Approximate values from a learned model for possibly hypothetical materials (not calculations):

compound, functional, interfacial energy γ [J m⁻²]
Zr2Si–AlGaN2(000-1) interface, ML-r²SCAN, -0.60